formula & space group & functional & remark & top optical phonon [cm-1] \\
\hline
PuSrO$_3$ & Pnma, orthorhombic & ML-r2SCAN+U & without LO-TO splitting & 622 \\